Estimated by a model fitted to DFT

Within ML-predicted r2SCAN+rVV10, cubic RuGe(110) covered by tetragonal Zr3GeO8(001) is found to have a W_sep of 0.8 J/m².
Within ML-predicted r2SCAN+rVV10, fcc Ag(111) covered by cubic FeRh(110) is found to have a W_sep of 2.63 J/m².
Within ML-predicted r2SCAN+rVV10, rhombohedral CuAlO2(01-12) covered by cubic Co2MnSi(110) (remark: this method failed a lab check: work of separation) is found to have a W_sep of 1.23 J/m².
Within ML-predicted r2SCAN+rVV10, tetragonal Sn(100) covered by fcc Cu(111) is found to have a W_sep of 2.06 J/m².
P6/mmm HfB2(10-11) on P63/mcm Zr5Si3(10-10) was studied in ML-predicted r2SCAN+rVV10, where its W_sep equals 4.05 J/m².
Within ML-predicted r2SCAN+rVV10, rhombohedral BiFeO3(11-20) covered by WC-type MoP(10-10) (remark: this method failed a lab check: work of separation) is found to have a W_sep of 1.47 J/m².
CsCl-type PrHg(100) covered by hexagonal YCu5(10-10) was studied in ML-predicted r2SCAN+rVV10, where its W_sep equals 2.44 J/m².
spinel Co3O4(100) covered by hexagonal NbN(10-12) was studied in ML-predicted r2SCAN+rVV10 (remark: this method failed a lab check: work of separation), where its W_sep equals 4.77 J/m².
Within ML-predicted r2SCAN+rVV10, hexagonal ZrNi3(0001) covered by hexagonal Tc(0001) is found to have a W_sep of 4.88 J/m².
P63/mcm Hf5Ge3(10-10) on Cmcm LaRh(001) was studied in ML-predicted r2SCAN+rVV10, where its W_sep equals 2.94 J/m².
Within ML-predicted r2SCAN+rVV10, Pnma Ni2Si(100) on I4/mcm Mo5Ge3(110) is found to have a W_sep of 3.99 J/m².
Within ML-predicted r2SCAN+rVV10, I41/amd MoB(001) on Pbam Y4C5(010) is found to have a W_sep of 3.1 J/m².